Q: What does ML-r2SCAN give for Zr3CSb (Cmcm, #63)?
A: The modulus of rigidity is 78 GPa.

Task: estimate the ML-r2SCAN result for Nb4WSn3 (I4/mcm).
Answer: modulus of rigidity 77 GPa

Task: estimate the ML-r2SCAN result for Ba3SrGa3 (P2/m).
Answer: modulus of rigidity 10.8 GPa

Task: estimate the ML-r2SCAN result for SrMgCu2 (Cmcm).
Answer: modulus of rigidity 20.0 GPa

Q: What does ML-r2SCAN give for Sr2Au4SbSi3 (P-4m2, #115)?
A: The modulus of rigidity is 28.7 GPa.

Q: What does ML-r2SCAN+U give for KCr4O8(PO4)·4H2O (P2/c, #13)?
A: The modulus of rigidity is 17.4 GPa.

Task: estimate the ML-r2SCAN result for Ca2Mg2Ge2N (C2/m, #12).
Answer: modulus of rigidity 41.1 GPa

Q: What does ML-r2SCAN give for Ta4AsS (P4mm, #99)?
A: The modulus of rigidity is 60 GPa.

Task: estimate the ML-r2SCAN result for MgHfPdIn (F-43m, #216).
Answer: modulus of rigidity 34.2 GPa

Task: estimate the ML-r2SCAN+U result for LiFeWO4Cl (P21/m, #11).
Answer: modulus of rigidity 22.4 GPa

Task: estimate the ML-r2SCAN+rVV10 result for Al3Rh(NO2)4(NO3)16 (P1).
Answer: modulus of rigidity 8.1 GPa

Q: What does ML-r2SCAN+rVV10 give for ordered Mg0.125Cd0.875Se (F-43m, #216)?
A: The modulus of rigidity is 14.6 GPa.

Task: estimate the ML-r2SCAN result for TiTa2Ge (Ama2, #40).
Answer: modulus of rigidity 60 GPa

Q: What does ML-r2SCAN+rVV10 give for CdBaGe2P4 (I-4, #82)?
A: The modulus of rigidity is 29.4 GPa.

Q: What does ML-r2SCAN give for NaH13C8N6O6 (P21/c)?
A: The modulus of rigidity is 7.9 GPa.

Q: What does ML-r2SCAN give for Mn2AlMo2C2O (P1, #1)?
A: The modulus of rigidity is 96 GPa.

Q: What does ML-r2SCAN+rVV10 give for Cd2Ga2Se5 (R3m, #160)?
A: The modulus of rigidity is 14.5 GPa.

Task: estimate the ML-r2SCAN result for La2Re6Hg3O32 (P-3m1, #164).
Answer: modulus of rigidity 8.1 GPa

Q: What does ML-r2SCAN+rVV10 give for Sr2LaCoSi2O9 (P-3m1, #164)?
A: The modulus of rigidity is 101 GPa.

Task: estimate the ML-r2SCAN result for LaNd2Ga12Pd4Rh4 (P2/m, #10).
Answer: modulus of rigidity 53 GPa

Q: What does ML-r2SCAN give for CaMgNi2P2 (Pmc21, #26)?
A: The modulus of rigidity is 57 GPa.

Task: estimate the ML-r2SCAN result for MgTi4C2N3 (R-3m).
Answer: modulus of rigidity 199 GPa

Q: What does ML-r2SCAN give for TbSc2Al7N10 (F-43m, #216)?
A: The modulus of rigidity is 85 GPa.

Q: What does ML-r2SCAN give for Hf2RhIr (Cmcm, #63)?
A: The modulus of rigidity is 63 GPa.